These calculated values have been blurred a little, so none is exact.

The impurity segregation energy from the bulk obtained with approximate r2SCAN (Ansatz, unrelaxed, k points: 2) for the boron impurity occupying silicon site 1 in plane 1, surrounded by 4 Si, at an amorphous Ni0.50Si0.50 contact on silicon (sample 3) is about 0.27 eV.
The approximate HSE06+SOC prediction for the impurity segregation energy from the bulk of the boron impurity occupying silicon site 2 in plane 4, surrounded by 4 Si, at an amorphous Ti0.50Si0.50 contact on silicon (sample 5) is about -0.63 eV.
The predicted impurity segregation energy from the bulk for B for Si in plane 5 (site 1, with 4 Si as neighbours) at a contact of amorphous Ti0.50Si0.50 on Si, sample 23, using approximate r2SCAN (VASP, relaxed), is -0.44 eV.
The entry for sample 9 of Si0.5Ge0.5 contacted by amorphous Ti0.50(Si,Ge)0.50 with the Si atom at site 1 of plane 3 (adjacent to 2 Ge and 2 Si) replaced by In records the approximate HSE06+SOC impurity segregation energy from the bulk as -0.7 eV.
Question: For Sn_Si at the a-Ti0.62Si0.38/Si contact (sample 2, plane 1, site 1, neighbours: 2 Ti, 5 Si), what is the impurity segregation energy from the bulk in approximate HSE06+SOC? Answer: 0.29 eV.
Applied to sample 1 of Si0.5Ge0.5 contacted by amorphous Ti0.62(Si,Ge)0.38 with the Si atom at site 1 of plane 3 (adjacent to 2 Ge and 2 Si) replaced by In, approximate r2SCAN (VASP, relaxed, k points: 4, spin orbit: False) gives the impurity segregation energy from the bulk as -0.6 eV.
The value we adopt for the approximate HSE06 (VASP, unrelaxed) impurity segregation energy from the bulk of substitutional Ga on Si site 1 (2 Ge and 2 Si neighbours) in plane 3 of the a-Ti0.50(Si,Ge)0.50/Si0.5Ge0.5 contact (wide sample 1) is about 0.24 eV.
Using approximate HSE06 (VASP, unrelaxed), we find that the impurity segregation energy from the bulk for a-Ti0.50Si0.50/Si (wide contact sample 4, dopant: In_Si, plane 1, site 1, NN: 4 Si) is -1.40 eV.
Here the impurity segregation energy from the bulk for Sn_Si at the a-Ti0.62Si0.38/Si contact (sample 2, plane 1, site 1, neighbours: 2 Ti, 5 Si) is given by approximate r2SCAN (VASP, unrelaxed, k points: 2, spin orbit: False) as 0.54 eV.
In this work, the impurity segregation energy from the bulk for Al_Ge at the a-Ti0.50(Si,Ge)0.50/Si0.5Ge0.5 interface (layer 1, site 4, neighbors: 3 Ti + 2 Ge + 1 Si, sample 9) at the approximate HSE06 (VASP, unrelaxed) level is about -0.67 eV.
Turning to P for Ge in the film (site 1, with 3 Ti and 2 Si as neighbours) at a contact of amorphous Ti0.62(Si,Ge)0.38 on Si0.5Ge0.5, sample 1, the approximate HSE06+SOC impurity segregation energy from the bulk amounts to -1.68 eV.
